Formula; Symmetry; System; Theory; Remark; Result
monoclinic LaScC2; Pm; neutral missing C atom, C-rich conditions; ML-r2SCAN; -; E_form 1.20 eV
amorphous Ti0.6Hf0.4O2 on GaN; -; -; ML-r2SCAN with hybrid band edges; "a learned potential made the glass; this method failed a lab check"; ΔEc (Ti0.6Hf0.4O2 minus GaN) 0.90 eV